# Values estimated by a neural network for real and hypothetical materials (not calculations)

AlTiN2 (No. 166) / ML-r2SCAN+rVV10 / bulk modulus B0 283 GPa
Ba3GaN3HF (Cc) / ML-r2SCAN / predicted band-gap energy 1.99 eV